## a-TiO2-GeO2-B2O3-MgO (molar ratio 40.9:32:10.5:16.6)
ML-r²SCAN+rVV10 results
remark: a learned potential made the glass
Young's modulus E: 84 GPa

## hexagonal WC(10-10)/hexagonal Sr(0001) stack, fit 4
ML-r²SCAN+rVV10 results
remark: this method failed a lab check
separation work: 2.5 J/m2

## BaSr2CaBi2P2 (F-43m), at 300 K
ML-r²SCAN+rVV10 results
κ_lat without phonon-isotope scattering: 1.2 W/(m K)

## Bi23RuO37 (P1), (012) surface, from the bulk band edges
ML-r2SCAN meta-GGA results
valence band maximum below the vacuum level: 4.8 eV

## P63/mmc Ru(0001) on Fm-3m TiN(100)
ML-r²SCAN+rVV10 results
remark: this method failed a lab check
separation work: 2.8 J/m2

## tetragonal CoAl2Zr4 (I4/mmm)
ML-r2SCAN meta-GGA results
B0: 109 GPa

## tetragonal W2Ga3Zn (P4/mmm)
ML-r2SCAN meta-GGA results
shear modulus G: 73 GPa

## Cs6HCl3F2 (C2/m)
ML-r²SCAN+rVV10 results
shear modulus G: 8 GPa

## Mn21Co14B20C20 (P-3)
ML-r2SCAN meta-GGA results
shear modulus G: 158 GPa

## monoclinic As2S3(010)/tetragonal Cs2HgO2(110) junction
ML-r²SCAN+rVV10 with HSE06 band edges results
valence-band offset (film minus the substrate): -0.7 eV

## rhombohedral BaTiO3(11-20)/rhombohedral InGaZnO4(11-20) junction
ML-r²SCAN+rVV10 with HSE06 band edges results
valence-band offset (film minus the substrate): -0.3 eV

## triclinic Ti4Ta3N8 (P-1)
ML-r2SCAN meta-GGA results
shear modulus G: 181 GPa

## Ru(11-20)/single-layer GaSe contact
ML-r²SCAN+rVV10 results
unrelaxed work of adhesion: 1.6 J/m2

## Sb(0001)/single-layer ZrS3 contact
ML-r²SCAN+rVV10 with HSE06 band edges results
remark: this method failed a lab check
Schottky barrier Φn: 0.1 eV

## Ru(0001) on SrMoO4(001) (scheelite structure)
ML-r²SCAN+rVV10 with HSE06 band edges results
Schottky barrier Φn: 1.0 eV

## β-Al1.5Ga0.5O3/β-Al1.25Ga0.75O3, pseudomorphic on β-Ga2O3(001)
an ML model of a dielectric-dependent hybrid + spin-orbit coupling results
remark: this method failed a lab check
valence-band offset (first layer minus the second layer): -0.1 eV

## Si3C13 (R-3m), (10-11) surface
ML-r2SCAN meta-GGA results
vacuum work function: 5.2 eV

## YTa4S8 (Cmce)
ML-HSE06 hybrid DFT results
predicted band-gap energy: 0.0 eV

## orthorhombic Os3Pd13 (Amm2)
ML-r2SCAN meta-GGA results
shear modulus G: 72 GPa

## Sc3Pd (Pm-3n), Pd and Sc on each other's sites, charge: 0
ML-r2SCAN meta-GGA results
formation energy of a close antisite pair: 1.4 eV

## PtTe/single-layer WSSe (S side down) contact
ML-r²SCAN+rVV10 results
unrelaxed work of adhesion: 0.3 J/m2

## hexagonal C(0001) contact on tetragonal ZnSnP2(101)
ML-r²SCAN+rVV10 with HSE06 band edges results
remark: this method failed a lab check
Schottky barrier Φn: 0.9 eV

## orthorhombic Zr4Fe3Rh (Pmmm), (111) slab
an ML model of the study of adsorption in HSE06+D4 (starting from r²SCAN's structures) results
energy of adsorption of OH from the D4-corrected HSE06 hybrid functional: -2.3 eV

## orthorhombic Hf3Mo2Zn (Cmmm)
ML-PBEsol + spin-orbit coupling results
bulk resistivity at room temperature: 40 μΩ-cm

## crystalline YZrN2 electrode on amorphous HfO2, with 4.5 O/nm² at the interface
ML-r2SCAN meta-GGA results
remark: a learned potential made the glass; this method failed a lab check
WF_eff: 4.0 eV

## InAs0.1875P0.375Sb0.4375/In0.4375Al0.5625As0.9375P0.0625, pseudomorphic on InAs(001)
ML-HSE06 + spin-orbit coupling results
remark: this method failed a lab check
valence-band offset (first layer minus the second layer): 0.5 eV

## AgNbO3/LaAl0.25Sc0.75O3, pseudomorphic on YInO3(001)
an ML model of a dielectric-dependent hybrid + spin-orbit coupling results
remark: this method failed a lab check
conduction-band offset (second layer minus the first layer): 3.2 eV

## Cu2Hg3S4 (Pbcn)
ML-r²SCAN+rVV10 results
remark: without LO-TO splitting
maximum zone-center phonon frequency (no LO-TO splitting): 369 cm⁻¹

## cubic NaBaSnNbO6 (F-43m)
ML-HSE06 hybrid DFT results
enthalpy of formation: -2.4 eV per atom

## RbPO2F2 (Pnma), (211) surface
ML-DFT (PBEsol) results
surface energy σ: 0.1 J/m2

## LaGa0.75Sc0.25O3/K0.5Na0.5TaO3, pseudomorphic on PrScO3(001)
an ML model of a dielectric-dependent hybrid + spin-orbit coupling results
remark: this method failed a lab check
conduction-band offset (second layer minus the first layer): -2.5 eV

## a-Ga2O3-Ta2O5 (molar ratio 78:22)
ML-HSE06 hybrid DFT results
remark: a learned potential made the glass
predicted band gap including tail states: 4.5 eV